Estimates, from a fitted model

compound | ML-estimated bulk modulus [GPa]
Mo3Pd2O = 280
LuP0.96As0.04O4 = 170
NaNbSiO5 [P21/c] = 90
In7Te3 = 33
Ca2FeRe0.96Mo0.04O6 = 180
Bi3AlO6 = 77
Zn2CO4 = 100
HoFe8.19Cl3.81 = 74
Na2Si2NiO6 = 80
Sn2Cu7 = 120
Ni4C = 210
Ca4KO6 = 90
HfF2 = 100
TmPd7Se3 = 120
Zr2Ir2SbBiBr8 = 23
SiPd0.3Au0.7 [P213] = 130